{"formula": "ScCaSi", "sg": "Pnma", "xc": "ML-r²SCAN", "ħω_p [eV]": 1.33}
{"formula": "ZrRu(110)/potassium chloride (100) stack", "xc": "ML-r2SCAN+rVV10", "remark": "this method failed a lab check", "work of separation per unit area [J m⁻²]": 0.49}